# Neural-network predictions for possibly hypothetical materials (not first-principles results)

## Al3Sc9Zr4 (space group Pm-3m)
ML-DFT-r2SCAN results
imaginary permittivity ε″ at 633 nm: 18.1

## Ni5AgSb8 (space group F-43m)
ML-DFT-r2SCAN results
imaginary permittivity ε″ at 633 nm: 25.7

## UV3Si2B4Mo4 (space group Pmm2)
ML-DFT-r2SCAN results
imaginary permittivity ε″ at 633 nm: 26.7

## Ru2PdRh4 (space group R-3m)
ML-DFT-r2SCAN results
imaginary permittivity ε″ at 633 nm: 34.4

## ZrP2 (space group Pnma)
ML-r2SCAN+rVV10 results
imaginary permittivity ε″ at 633 nm: 16.0

## In4LaPt2 (space group R-3m)
ML-DFT-r2SCAN results
imaginary permittivity ε″ at 633 nm: 12.8

## BaP4Al6 (space group P-6m2)
ML-DFT-r2SCAN results
imaginary permittivity ε″ at 633 nm: 12.9

## Sn4PdCa (space group Cmcm)
ML-DFT-r2SCAN results
imaginary permittivity ε″ at 633 nm: 22.9

## HfAc3O (space group Pmmm)
ML-DFT-r2SCAN results
imaginary permittivity ε″ at 633 nm: 19.9

## RhHfIn (space group P63/mmc)
ML-DFT-r2SCAN results
imaginary permittivity ε″ at 633 nm: 18.3

## ZnPd2La (space group R-3m)
ML-DFT-r2SCAN results
imaginary permittivity ε″ at 633 nm: 11.0

## AlZn3Au2 (space group Cmcm)
ML-DFT-r2SCAN results
imaginary permittivity ε″ at 633 nm: 25.2

## Ni3Ga4Zn3Be12Sc2 (space group R3m)
ML-DFT-r2SCAN results
imaginary permittivity ε″ at 633 nm: 18.7

## SnInTi14 (space group Cmmm)
ML-DFT-r2SCAN results
imaginary permittivity ε″ at 633 nm: 21.3

## AgSnBPd5Pt2 (space group P-6m2)
ML-DFT-r2SCAN results
imaginary permittivity ε″ at 633 nm: 20.0

## In4Y (space group Imma)
ML-DFT-r2SCAN results
imaginary permittivity ε″ at 633 nm: 29.9

## Sn2Cu3Ga2Ba2 (space group Cmce)
ML-DFT-r2SCAN results
imaginary permittivity ε″ at 633 nm: 17.3

## Hf2BSb (space group P63/mmc)
ML-DFT-r2SCAN results
imaginary permittivity ε″ at 633 nm: 18.5

## Y2CdSb2 (space group P4/mbm)
ML-r2SCAN+rVV10 results
imaginary permittivity ε″ at 633 nm: 16.9

## Hf2Ir2NiZnZr2 (space group P-4m2)
ML-DFT-r2SCAN results
imaginary permittivity ε″ at 633 nm: 13.2

## Hf6PdLa (space group Fmmm)
ML-DFT-r2SCAN results
imaginary permittivity ε″ at 633 nm: 22.8

## Bi2Zn2MgLa4Ca3 (space group R-3m)
ML-DFT-r2SCAN results
imaginary permittivity ε″ at 633 nm: 16.4

## Zr3TiGa4N8 (space group R-3m)
ML-DFT-r2SCAN results
imaginary permittivity ε″ at 633 nm: 2.4

## In2Co9W (space group P4/mmm)
ML-DFT-r2SCAN results
imaginary permittivity ε″ at 633 nm: 27.4

## Co5Ga3Mg2Y10 (space group Fm-3)
ML-DFT-r2SCAN results
imaginary permittivity ε″ at 633 nm: 19.2

## Cu5MnAl2 (space group P4/mmm)
ML-DFT-r2SCAN results
imaginary permittivity ε″ at 633 nm: 12.2

## SnPtSrGe2 (space group I4mm)
ML-DFT-r2SCAN results
imaginary permittivity ε″ at 633 nm: 14.9

## MgFZn (space group Cmcm)
ML-DFT-r2SCAN results
imaginary permittivity ε″ at 633 nm: 7.1

## Ru2TiHf (space group Fm-3m)
ML-DFT-r2SCAN results
imaginary permittivity ε″ at 633 nm: 30.4

## ZnPd12Mg3 (space group P4/mmm)
ML-DFT-r2SCAN results
imaginary permittivity ε″ at 633 nm: 17.6

## Ho6PdBi2 (space group P-62m)
ML-DFT-r2SCAN results
imaginary permittivity ε″ at 633 nm: 14.1

## Bi2W3 (space group Ibam)
ML-DFT-r2SCAN results
imaginary permittivity ε″ at 633 nm: 22.6